Task: estimate the ML-DFT (r2SCAN) result for the (010) surface of LaW4Mo2N9 (Amm2).
Answer: E_vac − E_F 2.43 eV

Q: What does ML-r2SCAN+rVV10 with HSE06 band edges give for a NiSi2(111) contact to single-layer TiS3 (remark: this method failed a lab check)?
A: The Schottky barrier to the conduction band is 0.21 eV.

Task: estimate the ML model of a learned potential result for non-crystalline lanthanum silicon yttrium oxynitride (Si/(La+Si+Y) = 0.33, Y/(La+Si+Y) = 0.23, N/(N+O) = 0.4).
Answer: mass density 5.14 g/cc

Task: estimate the ML-DFT (r2SCAN) result for Os1 Pa1 Sb1(2 1 1) (F-43m).
Answer: E_vac − E_F 3.60 eV